Ga8 O8 Pd1 Si15(110) surface in C2, #5
functional: ML-r²SCAN
surface energy γ: 1.01 J/m2